Q: What does ML-r²SCAN give for the NPtTi₂(0001) surface (R3̄m)?
A: The WF is 4.4 eV.

Q: What does ML-HSE06 give for a Te interstitial (Teᵢ) in BeCd₃Te₄ (P4̄3m) (remark: further charges may be stable)?
A: The (+1/0) level relative to the valence band maximum is 0.3 eV.

Task: estimate the ML-HSE06 result for Cu₃GaInO₆Sn (C2).
Answer: estimated bandgap energy 1.5 eV

Q: What does ML-r2SCAN with HSE06 band edges give for a substitutional Zn impurity at the Hg site (ZnHg) in wurtz-stannite Cu₂HgS₄Si (remark: further charges may be stable)?
A: The (0/-1) level relative to the valence band maximum is 1.8 eV.

Q: What does ML-r²SCAN give for AlHo₃S₆ (Cmc2₁)?
A: The optical dielectric constant calculated with r2SCAN is 5.7.

Q: What does ML-r2SCAN+U and PBEsol+U give for MnSnO4 (Cmmm)?
A: The static dielectric constant ε0 is 17.

Q: What does ML-r²SCAN give for the B₂CoLa₅Sc₂(112) surface (P4/mbm)?
A: The WF is 2.6 eV.

Q: What does ML-HSE06 + SOC give for the In₀.₅Al₀.₅As₀.₃₁₂₅P₀.₆₈₇₅/ZnSe₀.₆₂₅S₀.₃₇₅ heterojunction on Si₀.₅Ge₀.₅(110) (remark: this method failed a lab check)?
A: The conduction-band offset (ZnS₀.₃₇₅Se₀.₆₂₅ minus In₀.₅Al₀.₅As₀.₃₁₂₅P₀.₆₈₇₅) is 0.1 eV.